Learned estimates of DFT results for known or invented materials (not simulated directly).

Formula & Space group & Case & Theory & Lattice thermal conductivity without isotope scattering [W m⁻¹ K⁻¹] \\
\hline
Pd$_{3}$AgNdSe$_{18}$Cl$_{10}$ & P$\bar{4}$m2 & T/K = 300 & ML-r²SCAN+rVV10 & 0.54 \\